Estimates for ideal, clean interfaces

Compound & Theory & Remark & Result \\
\hline
rock-salt KF(100) with a monoclinic HfZrO4(001) [ferroelectric hafnia (100)] overlayer & ML-r2SCAN+rVV10 & - & work of interfacial separation 0.82 J m⁻² \\
cubic Ag2O(110) with a cubic SiC2N4(110) overlayer & ML-r2SCAN+rVV10 & - & work of interfacial separation 0.48 J m⁻² \\
interface between Ce(001) and ScPO4(100) & ML-r2SCAN+rVV10 & this method failed a lab check: a work of adhesion's change between two substrates & work of separation (WoS) 1.17 J m⁻² \\
hexagonal Pm(0001) with a Td-WTe2(001) overlayer & ML-r2SCAN+rVV10 & - & work of interfacial separation 1.88 J m⁻² \\
rhombohedral Sr3P2O8(0001) with a cubic Rb2O(111) overlayer & ML-r2SCAN+rVV10 & - & work of interfacial separation 0.61 J m⁻² \\
orthorhombic Pd3S(001) with a cubic NbC(100) overlayer & ML-r2SCAN+rVV10 & - & work of interfacial separation 2.2 J m⁻² \\
hexagonal Al5C3N(0001) with a rhombohedral MgTiO3(0001) overlayer & ML-r2SCAN+rVV10 & - & work of interfacial separation 0.94 J m⁻² \\
monoclinic Ba2ZnO3(001) with a tetragonal Ga2Te5(121) overlayer & ML-r2SCAN+rVV10 & - & work of interfacial separation 1.16 J m⁻² \\
stannite Cu2CdSnTe4(001) with an orthorhombic NiSi(111) overlayer & ML-r2SCAN+rVV10 & this method failed a lab check: work of separation & work of interfacial separation 1.5 J m⁻² \\
tetragonal Ga2Te5(101) with a cubic HfRu(100) overlayer & ML-r2SCAN+rVV10 & this method failed a lab check: work of separation & work of interfacial separation 2.96 J m⁻² \\
cubic RbGeI3(110) with an orthorhombic YSi(010) overlayer & ML-r2SCAN+rVV10 & this method failed a lab check: work of separation & work of interfacial separation 1.28 J m⁻² \\
I4/mmm NbPd3(001) on R-3m Sr2NI(11-20) & ML-r2SCAN+rVV10 & this method failed a lab check: work of separation & work of interfacial separation 1.79 J m⁻² \\
hexagonal MoS2(0001) with a perovskite Ti3AlN(111) overlayer & ML-r2SCAN+rVV10 & this method failed a lab check: work of separation & work of interfacial separation 1.54 J m⁻² \\
β-Mo2N(001) with a D022 NbGa3(001) overlayer & ML-r2SCAN+rVV10 & - & work of interfacial separation 3.22 J m⁻² \\
orthorhombic CsO(011) with a rhombohedral Sr2NI(10-14) overlayer & ML-r2SCAN+rVV10 & - & work of interfacial separation 0.23 J m⁻² \\
monoclinic Ni3Sn4(100) with a cubic Nb3Sn(100) overlayer & ML-r2SCAN+rVV10 & - & work of interfacial separation 3.58 J m⁻² \\
Cu3Au-type PaIr3(110) with a cubic CoAl(110) overlayer & ML-r2SCAN+rVV10 & - & work of interfacial separation 5.04 J m⁻² \\
tetragonal Sr3Ti2O7(001) with an orthorhombic ZrSi(010) overlayer & ML-r2SCAN+rVV10 & this method failed a lab check: work of separation & work of interfacial separation 1.29 J m⁻² \\
NaCl-type NaH(100) with a cubic ScPt(110) overlayer & ML-r2SCAN+rVV10 & this method failed a lab check: work of separation & work of interfacial separation 0.69 J m⁻² \\
orthorhombic BaPdS2(010) with a fcc Cu(111) overlayer & ML-r2SCAN+rVV10 & this method failed a lab check: work of separation & work of interfacial separation 1.08 J m⁻² \\
interface between Ag(001) and C-terminated W2C(110) & ML-r2SCAN+rVV10 & this method has passed no lab check, and failed one on pairs that react & work of separation (WoS) 2.17 J m⁻² \\
cubic Li2S(111) with a cubic BAs(111)B overlayer & ML-r2SCAN+rVV10 & - & work of interfacial separation 0.49 J m⁻² \\
rhombohedral B6As(0001) with a cubic CoSi(111) overlayer & ML-r2SCAN+rVV10 & this method failed a lab check: work of separation & work of interfacial separation 3.81 J m⁻² \\
rock-salt TmN(100) with a tetragonal SnO(001) overlayer & ML-r2SCAN+rVV10 & - & work of interfacial separation 0.53 J m⁻² \\
interface between Ni(111) and corundum-type In2O3(01−12) & ML-r2SCAN+rVV10 & this method failed a lab check: a work of adhesion's change between two substrates & work of separation (WoS) 2.13 J m⁻² \\
orthorhombic Ag2BaSnS4(001) with a cubic LiCl(100) overlayer & ML-r2SCAN+rVV10 & - & work of interfacial separation 0.31 J m⁻² \\
tetragonal Nb5Si3(110) with a trigonal Ti6O(0001) overlayer & ML-r2SCAN+rVV10 & - & work of interfacial separation 4.89 J m⁻² \\
hexagonal Li3As(10-10) with a tetragonal NbPd3(101) overlayer & ML-r2SCAN+rVV10 & this method failed a lab check: work of separation & work of interfacial separation 2.08 J m⁻² \\
hexagonal CuScO2(11-20) with a tetragonal ZnSnP2(110) overlayer & ML-r2SCAN+rVV10 & - & work of interfacial separation 0.92 J m⁻² \\
cubic SrZrO3(100) with a tetragonal BaS3(100) overlayer & ML-r2SCAN+rVV10 & - & work of interfacial separation 0.76 J m⁻² \\
cubic CoSi2(111) with a hexagonal YCu5(0001) overlayer & ML-r2SCAN+rVV10 & - & work of interfacial separation 3.21 J m⁻² \\
tetragonal Ti4O5(100) with a bcc Nb(100) overlayer & ML-r2SCAN+rVV10 & - & work of interfacial separation 2.88 J m⁻² \\